Estimates for ideal, clean interfaces

ML-predicted r²SCAN+rVV10 run on Pt(111) on YTaO₄(010) (remark: this method failed a lab check: a work of adhesion's change between two substrates) finished: work of separation = 0.9 J/m²